Estimated by a model fitted to DFT

We ran estimated r2SCAN+rVV10 on the Ta(111)/Ir$_3$Si(110) interface and found that its work of separation is 6.88 J/m².
When the RbF(100)/SrHfO$_3$(010) interface is calculated with estimated r2SCAN+rVV10, the work of separation is 1.76 J/m².
When the HfS$_3$(001)/Ag$_3$PO$_4$(110) interface is calculated with estimated r2SCAN+rVV10, the work of separation is 0.55 J/m².
We ran estimated r2SCAN+rVV10 on the LiGa(110)/AgGaS$_2$(101) interface (remark: this method failed a lab check: work of separation) and found that its work of separation is 1.29 J/m².
When Pm-3m RuAl(111) on P-3m1 HfS2(0001) is calculated with estimated r2SCAN+rVV10 (remark: this method failed a lab check: work of separation), the work of separation is 1.82 J/m².
When Pm-3m LaPb3(110) on C2/c Cu6Sn5(100) is calculated with estimated r2SCAN+rVV10, the work of separation is 1.57 J/m².
When the NbIr(110)/NiGe(001) interface is calculated with estimated r2SCAN+rVV10, the work of separation is 3.74 J/m².
We ran estimated r2SCAN+rVV10 on the MgSiAs$_2$(101)/CsAu(110) interface and found that its work of separation is 0.74 J/m².
We ran estimated r2SCAN+rVV10 on the Bi$_3$Se$_4$(0001)/Ho$_2$O$_2$Se(01$\bar{1}$1) interface (remark: this method failed a lab check: work of separation) and found that its work of separation is 0.32 J/m².
When the Y$_2$C(0001)/cubic GaN(110) interface is calculated with estimated r2SCAN+rVV10 (remark: this method failed a lab check: work of separation), the work of separation is 2.67 J/m².
We ran estimated r2SCAN+rVV10 on Cd(0001) deposited on TiSi-terminated Ti$_5$Si$_3$(0001) (Mn5Si3 structure) (remark: this method has passed no lab check, and failed one on pairs that react) and found that its work of separation is 1.78 J/m².
We ran estimated r2SCAN+rVV10 on the Yb(100)/ScSb(100) interface and found that its work of separation is 1.47 J/m².
When the Mo$_2$N(101)/TaB$_2$(10$\bar{1}$2) interface is calculated with estimated r2SCAN+rVV10, the work of separation is 4.71 J/m².
We ran estimated r2SCAN+rVV10 on Fm-3m GdSb(100) on R-3m PtCoO2(0001) and found that its work of separation is 3.71 J/m².
When Pnma GeSe(001) on R-3m Sb2Te2Se(0001) is calculated with estimated r2SCAN+rVV10, the work of separation is 0.24 J/m².
We ran estimated r2SCAN+rVV10 on the V$_3$Sb(100)/TaAs$_2$(10$\bar{1}$) interface and found that its work of separation is 2.58 J/m².
We ran estimated r2SCAN+rVV10 on I-42d CdGeAs2(101) on F-43m ZnTe(100) and found that its work of separation is 0.52 J/m².
We ran estimated r2SCAN+rVV10 on the ScB$_{12}$(110)/HfO$_2$(010) [Pbca] interface (remark: this method failed a lab check: work of separation) and found that its work of separation is 2.6 J/m².
When the Ir(111)/Ca$_4$P$_2$O(101) interface is calculated with estimated r2SCAN+rVV10 (remark: this method failed a lab check: work of separation), the work of separation is 2.28 J/m².
When the Zr$_2$Ni(110)/TiB$_2$(0001) interface is calculated with estimated r2SCAN+rVV10, the work of separation is 7.05 J/m².
We ran estimated r2SCAN+rVV10 on the MoSi$_2$(110)/CdTe(111)B interface (remark: this method failed a lab check: work of separation) and found that its work of separation is 1.38 J/m².
When the Fe$_3$Al(111)/TaSe$_3$(001) interface is calculated with estimated r2SCAN+rVV10, the work of separation is 2.13 J/m².
When I4/mcm Co2B(101) on Fddd Sc2Te3(001) is calculated with estimated r2SCAN+rVV10 (remark: this method failed a lab check: work of separation), the work of separation is 1.41 J/m².
When the Ru(0001)/Pt$_2$Ge(10$\bar{1}$0) interface is calculated with estimated r2SCAN+rVV10, the work of separation is 3.88 J/m².